However they are worded, all statements below give machine-learned estimates of the named method's results, not calculations or measurements. Some random noise has been added.

In the case of the (Agᵢ–Oᵢ) defect complex in ZnO, the binding energy Eb (isolated defects minus complex) for neutral defects from surrogate HSE06 is 2.2 eV.
Surrogate HSE06 puts the attachment energy (one extra neutral interstitial joining a neutral cluster, positive if bound) for the H_i defect bound to the dopant-decorated vacancy Be4V in diamond-cubic Ge (Fd-3m) at 2.21 eV.
Evaluating the relaxed film-substrate work of separation for the Ni (111)/corundum-type Ga2O3 (0001) stack with 9.3e14 boron atoms per square centimetre between the layers (remark: not checked against measurements) with surrogate r²SCAN gives 2.8 J/m².
Q: What is the surrogate r²SCAN interface segregation energy for the Mg_Si substitutional defect at the plane of contact between Zr2Cu (relaxed from COD 1524981) and Si (111) (remark: an idealized interface)? A: -3.5 eV.
This section concerns a dopant-vacancy complex of composition N3V in Si, whose vacancy-dopant cluster binding energy (amount by which the neutral cluster lies below all its isolated neutral parts) in surrogate HSE06 is 7.20 eV.
Surrogate HSE06 binding energy of the added interstitial for interstitial aluminum bound to a cluster of three Zn substituted next to a vacancy in silicon (remark: all defects neutral): 3.17 eV.
This section concerns interstitial Hf next to the O vacancy in cubic scandium oxide, whose E_bind (> 0 is attractive) for neutral defects in surrogate HSE06 is about 1.2 eV.
System: a layer of Re (0001) on a substrate of NbN (001) with oxygen impurities at 1.0e15 cm⁻² sandwiched between them (remark: not checked against measurements); functional: surrogate r²SCAN; relaxed separation work (lower of the values for leaving the impurity on the film or on the substrate): 1.2 J/m².
Next is W on Al's site next to interstitial Sc in rhombohedral LaAlO3 (R-3c), where surrogate HSE06 puts the binding energy (positive if they attract) (between neutral defects) at about 0.6 eV.
Our surrogate r2SCAN+rVV10 estimate of the work of separation after relaxation for Be (0001) in contact with MgF2 (101) across an interface containing 0.08 ML of silicon (remark: this method failed a lab check: a work of adhesion's change between two substrates) is 0.4 J/m².
Entry for a lanthanum-for-cadmium substitution next to manganese at an interstitial site in cadmium telluride (CdTe): surrogate HSE06 pair binding energy (isolated defects minus complex) for neutral pair from neutral constituents = about 0.9 eV.
The entry for beryllium occupying one Si site placed at the IrSi-on-SiGe (110) interface (remark: an idealized interface) records the surrogate r²SCAN interface segregation energy as -1.5 eV.
Applied to Sr (001) on LaScO3 (100) with 1.2e15 atoms/cm² of fluorine between them (remark: this method failed a lab check: a work of adhesion's change between two substrates), surrogate r2SCAN+rVV10 gives the work of separation as 1.3 J/m².
